Compound & Space group & System & Functional & Remark & Ionisation energy [eV] \\
\hline
KYMnSe$_{3}$(011) surface & Cmcm & from the bulk band edges & ML-r²SCAN & - & 5.23 \\
SnO2 & C2/m & (201) surface, from the bulk band edges & ML-HSE06 & - & 9.13 \\
Ag$_{2}$MnCr$_{2}$Se$_{6}$(010) surface & C2/m & from the bulk band edges & ML-HSE06 & - & 5.47 \\
AlSiAsO6 & P42nm & (100) surface, from the bulk band edges & ML-r²SCAN+rVV10 & - & 9.07 \\
ordered BeSe$_{0.5}$S$_{0.5}$(100) surface & P$\bar{4}$2c & from the bulk band edges & ML-HSE06 & - & 6.62 \\
TlCa$_{7}$YCu$_{7}$F$_{32}$(110) surface & P2 & from the bulk band edges & ML-HSE06 & - & 7.75 \\
MnCaF$_{6}$(01$\bar{1}$2) surface & R$\bar{3}$ & from the bulk band edges & ML-r²SCAN+U & - & 9.97 \\
GeSnO$_{3}$(11$\bar{1}$) surface & P2$_{1}$/m & from the bulk band edges & ML-r²SCAN+rVV10 & - & 5.81 \\
Ba3AlSb3 & Cmce & (100) surface, from the bulk band edges & ML-HSE06 & - & 3.57 \\
GeSeF(111) surface & C2/m & from the bulk band edges & ML-HSE06 & - & 6.45 \\
Bi$_{2}$WO$_{6}$ (BWO) & I422 & (100) face, from the bulk band edges & ML-HSE06 & - & 7.44 \\
MnSb$_{2}$Se$_{6}$(0001) surface & P$\bar{3}$1m & from the bulk band edges & ML-r²SCAN+U & - & 5.73 \\
Rb$_{2}$LiNbTe$_{4}$(001) surface & Fddd & from the bulk band edges & ML-r²SCAN+rVV10 & - & 4.70 \\
double perovskite Sr$_{2}$LaBiO$_{6}$(012) surface & - & from the bulk band edges & ML-HSE06 & - & 6.46 \\
ZnAs2O4 & P21/c & (001) surface, from the bulk band edges & ML-HSE06 & - & 6.69 \\
Ba2PN3 & Cmce & (041) surface, from the bulk band edges & ML-r²SCAN & - & 1.83 \\
CaMgSi$_{2}$O$_{6}$ (calcium magnesium disilicate) & C2/c & (110) face, from the bulk band edges & ML-HSE06 & - & 8.66 \\
CaAu$_{2}$O$_{6}$(2$\bar{1}$$\bar{1}$2) surface & P$\bar{3}$1m & from the bulk band edges & ML-r²SCAN & - & 7.09 \\
YMgF$_{5}$(311) surface & C2/c & from the bulk band edges & ML-HSE06 & - & 10.66 \\
SrYInTe4 & P2/m & (001) surface, from the bulk band edges & ML-r²SCAN+rVV10 & - & 3.52 \\
Pm$_{29}$CdN$_{29}$S(312) surface & P4/m & from the bulk band edges & ML-HSE06 & 4f levels left out & 3.33 \\
MgBeSe$_{2}$(010) surface & Pmc2$_{1}$ & from the bulk band edges & ML-HSE06 & - & 6.55 \\
SeO$_{3}$ (selenium(VI) oxide) & R3 & (02$\bar{2}$1) face, from the bulk band edges & ML-r²SCAN & - & 9.65 \\
CdS & Fm-3m & (111) surface, from the bulk band edges & ML-r²SCAN & - & 6.52 \\
Ba$_{2}$ZnF$_{6}$(001) surface & Cmce & from the bulk band edges & ML-r²SCAN & - & 7.40 \\
Cs$_{2}$NbF$_{6}$(11$\bar{2}$2) surface & P$\bar{3}$m1 & from the bulk band edges & ML-r²SCAN & - & 3.29 \\
CaSi$_{2}$O$_{5}$(121) surface & Pbam & from the bulk band edges & ML-HSE06 & - & 8.30 \\
Sr3Mn2HfO9 & C2/m & (11-1) surface, from the bulk band edges & ML-r²SCAN+U & - & 5.12 \\
TiSb(PO$_{4}$)$_{3}$(11$\bar{2}$0) surface & R3c & from the bulk band edges & ML-HSE06 & - & 11.27 \\
AgZn$_{2}$GaO$_{4}$(001) surface & I$\bar{4}$2m & from the bulk band edges & ML-HSE06 & - & 6.14 \\
InSeH(211) surface & I4/m & from the bulk band edges & ML-r²SCAN+rVV10 & - & 6.03 \\
AlPO$_{4}$ (aluminum orthophosphate) & C222$_{1}$ & (110) face, from the bulk band edges & ML-r²SCAN & - & 9.31 \\